ML estimates for possibly hypothetical materials

When cobalt at the lead position (Co_Pb) in K₂PbNpSe₄ (space group P2/m) is calculated with ML-r²SCAN+rVV10 with HSE06 band edges (remark: further charges may be stable), the (0/1+) level relative to the valence band maximum is 0.25 eV.

When the (001) surface of ZnGa2Se4 (space group I-4) (from the bulk band edges) is calculated with ML-r2SCAN, the ionisation energy is 5.87 eV.